Surrogate-model predictions

Task: estimate the ML-hybrid DFT (HSE06) result for Ag on Hf's site next to interstitial Li in monoclinic HfO2 (P21/c) (remark: shallow levels aren't counted).
Answer: ε(+1/+2) − Ev 0.16 eV

Task: estimate the ML-predicted hybrid DFT (HSE06) result for Pᵢ diffusion in 4H-SiC (singly positive).
Answer: migration barrier 1.79 eV

Task: estimate the ML-estimated hybrid DFT (HSE06) result for a complex of a F interstitial and a Co interstitial in α-Al₂O₃ (R3̄c, no. 167).
Answer: pairing energy (> 0 is attractive) for (Coᵢ–Fᵢ)× formed from Coᵢ• + Fᵢ′ 0.82 eV

Q: What does ML-hybrid DFT (HSE06) give for a vacancy of Si next to interstitial Fe in diamond cubic Si (Fd-3m)?
A: The pairing energy (> 0 is attractive) for (V_{Si}–Feᵢ)• formed from V_{Si}× + Feᵢ• is 1.51 eV.

Task: estimate the estimated hybrid DFT (HSE06) result for C on Ga's site next to Y on Ga's site in wurtzite GaN (P63mc).
Answer: pairing energy (> 0 is attractive) for neutral pair from neutral constituents 0.75 eV

Q: What does estimated hybrid DFT (HSE06) give for a complex of Mn replacing Al and B replacing Al in AlN?
A: The pairing energy (> 0 is attractive) for neutral pair from neutral constituents is 0.26 eV.

Task: estimate the estimated hybrid DFT (HSE06) result for a complex of Te replacing O and N replacing O in beta-Ga₂O₃ (C2/m, no. 12).
Answer: pairing energy (> 0 is attractive) for (N_{O}–Te_{O})•••• formed from N_{O}•• + Te_{O}•• 0.42 eV

Q: What does estimated hybrid DFT (HSE06) give for Ti on Zr's site next to interstitial Cu in monoclinic ZrO2 (P21/c) (remark: shallow levels aren't counted)?
A: The Ec − ε(-2/-1) is 0.25 eV.